Calculated results with some random noise added

Q: What does approximate HSE06 hybrid DFT give for Al on Ti's site next to Mg on Ti's site in tetragonal SrTiO3 (I4/mcm) (remark: sensitive to the host's soft mode; the perfect host can distort, which the reference lacks; the host may rearrange around Al_Ti–Mg_Ti(0); the host may rearrange around Mg_Ti(0))?
A: The binding energy (positive if they attract) (Al_Ti(0) + Mg_Ti(0) → Al_Ti–Mg_Ti(0)) is 0.11 eV.

Task: estimate the approximate HSE06 hybrid DFT result for the vacancy–sodium complex (Vac_Mg–Na_Mg) in periclase (magnesia).
Answer: binding energy (positive if they attract) (between neutral defects) 0.7 eV

Q: What does approximate HSE06 hybrid DFT give for the cadmium–beryllium complex (Cd_Ga–Be_Ga) in wurtzite gallium(III) nitride (remark: the host may rearrange around Be_Ga–Cd_Ga(+1))?
A: The binding energy (positive if they attract) (Be_Ga(0) + Cd_Ga(+1) → Be_Ga–Cd_Ga(+1)) is 1.12 eV.

Task: estimate the approximate HSE06 hybrid DFT result for the niobium–magnesium complex (Nb_Hf–Mg_Hf) in m-hafnium dioxide.
Answer: binding energy (positive if they attract) (Mg_Hf(-2) + Nb_Hf(-1) → Mg_Hf–Nb_Hf(-3)) -0.28 eV

Q: What does approximate HSE06 hybrid DFT give for C on O's site next to Zr on Al's site in α-Al2O3 (R-3c)?
A: The binding energy (positive if they attract) (C_O(+2) + Zr_Al(+1) → C_O–Zr_Al(+3)) is -0.16 eV.

Q: What does approximate HSE06 hybrid DFT give for the hydrogen–strontium complex (Hᵢ–Sr_Zr) in monoclinic zirconium oxide?
A: The binding energy (positive if they attract) (Sr_Zr(-2) + H_i(+1) → Sr_Zr–H_i(-1)) is 0.56 eV.

Q: What does approximate HSE06 hybrid DFT give for a sulfur divacancy (Vac_S–Vac_S) in 2H-molybdenum(IV) sulfide?
A: The binding energy (positive if they attract) (v_S(0) + v_S(0) → v_S–v_S(0)) is -0.02 eV.

Task: estimate the approximate HSE06 hybrid DFT result for the nitrogen–aluminum complex (N_O–Al_Si) in zirconium orthosilicate (ZrSiO₄) (I4₁/amd).
Answer: binding energy (positive if they attract) (Al_Si(-1) + N_O(-1) → Al_Si–N_O(-2)) -1.12 eV

Q: What does approximate HSE06 hybrid DFT give for Ag on Zn's site next to Na on Zn's site in zinc-blende ZnS (F-43m) (remark: the host may rearrange around Ag_Zn–Na_Zn(+1))?
A: The binding energy (positive if they attract) (Fermi level at the valence band's top) is 1.19 eV.

Task: estimate the approximate HSE06 hybrid DFT result for the antimony–gallium complex (Sb_Ge–Ga_Ge) in diamond-cubic germanium.
Answer: binding energy (positive if they attract) (between neutral defects) 1.03 eV

Q: What does approximate HSE06 hybrid DFT give for the silicon–magnesium complex (Si_N–Mg_Si) in beta-trisilicon tetranitride?
A: The binding energy (positive if they attract) (Mg_Si(-2) + Si_N(-1) → Mg_Si–Si_N(-3)) is -1.28 eV.

Task: estimate the approximate HSE06 hybrid DFT result for N on O's site next to N on O's site in Si2N2O (Cmc21).
Answer: binding energy (positive if they attract) (Fermi level at mid-gap) -0.85 eV

Q: What does approximate HSE06 hybrid DFT give for the titanium–nitrogen complex (Ti_Hf–N_O) in hafnium orthosilicate (HfSiO₄) (I4₁/amd)?
A: The binding energy (positive if they attract) (N_O(0) + Ti_Hf(0) → N_O–Ti_Hf(0)) is -0.1 eV.

Task: estimate the approximate HSE06 hybrid DFT result for the aluminum–silver complex (Al_Zn–Ag_Zn) in zincite (zinc(II) oxide).
Answer: binding energy (positive if they attract) (Ag_Zn(0) + Al_Zn(+1) → Ag_Zn–Al_Zn(+1)) 0.13 eV

Task: estimate the approximate HSE06 hybrid DFT result for N on B's site next to a vacancy of B in h-BN (P63/mmc) (remark: N_B–v_B(+3) can rearrange into a lower defect; a lower state of N_B–v_B(+3) may be missing; N_B–v_B(+3) may not be converged; N_B(+2) may not be converged; v_B can rearrange into a lower defect).
Answer: binding energy (positive if they attract) (N_B(+2) + v_B(0) + h⁺ → N_B–v_B(+3)) 3.83 eV

Task: estimate the approximate HSE06 hybrid DFT result for the fluorine–chlorine complex (Fᵢ–Cl_C) in 4H-carborundum (P6₃mc).
Answer: binding energy (positive if they attract) (Cl_C(0) + F_i(-1) → Cl_C–F_i(-1)) 0.89 eV

Q: What does approximate HSE06 hybrid DFT give for the tin–lithium complex (Sn_Ga–Li_Ga) in beta-gallia?
A: The binding energy (positive if they attract) (Li_Ga(-2) + Sn_Ga(+1) → Li_Ga–Sn_Ga(-1)) is 1.19 eV.

Task: estimate the approximate HSE06 hybrid DFT result for the hydrogen–hydrogen complex (Hᵢ–Hᵢ) in zinc blende cadmium(II) telluride.
Answer: binding energy (positive if they attract) (between neutral defects) 2.77 eV

Task: estimate the approximate HSE06 hybrid DFT result for the magnesium–magnesium complex (Mg_C–Mg_C) in diamond (carbon).
Answer: binding energy (positive if they attract) (between neutral defects) 2.17 eV

Task: estimate the approximate HSE06 hybrid DFT result for the phosphorus–nitrogen complex (P_Ge–N_O) in alpha-quartz germanium oxide (P3₁21).
Answer: binding energy (positive if they attract) (N_O(0) + P_Ge(+1) → N_O–P_Ge(+1)) -0.23 eV

Task: estimate the approximate HSE06 hybrid DFT result for the silicon–silicon complex (Si_Ga–Si_As) in cubic gallium(III) arsenide.
Answer: binding energy (positive if they attract) (Fermi level at the conduction band's bottom) 0.63 eV

Task: estimate the approximate HSE06 hybrid DFT result for the lithium–gallium complex (Li_Zn–Ga_Zn) in indium gallium zinc oxide (InGaZnO₄) (P2/m) (ordered alloy structure).
Answer: binding energy (positive if they attract) (Ga_Zn(+1) + Li_Zn(-1) → Ga_Zn–Li_Zn(0)) 0.44 eV

Task: estimate the approximate HSE06 hybrid DFT result for the oxygen–calcium complex (O_N–Ca_Al) in wurtzite aluminium nitride.
Answer: binding energy (positive if they attract) (between neutral defects) 5.42 eV

Q: What does approximate HSE06 hybrid DFT give for the yttrium–indium complex (Y_Sn–In_Sn) in romarchite (stannous oxide)?
A: The binding energy (positive if they attract) (In_Sn(-1) + Y_Sn(+1) → In_Sn–Y_Sn(0)) is 0.41 eV.